# Surrogate-model predictions (not first-principles results)

formula, space group, system, method, heat-capacity-weighted anharmonic phonon linewidth as a percentage of frequency
Ra2RhNbO6, P63/mmc, at 300 K, ML-r²SCAN, 1.6
Ge6Te3Se2O, I23, at 300 K, ML-r²SCAN+rVV10, 3.7
Ba2RhTaSe6, #194, at a temperature of 300 K, ML-r²SCAN, 3.5
LiAgO2, #12, at a temperature of 300 K, ML-r²SCAN, 4.3
Ag2ZnHfS4, I-42m, at 300 K, ML-r²SCAN, 5.6
LiAc2HS3, #71, at a temperature of 300 K, ML-r²SCAN, 4.3
CaAu2F8, P21/c, at 300 K, ML-r²SCAN, 4.5
RbNaSr3Cd2P4, #14, at a temperature of 300 K, ML-r²SCAN, 2.9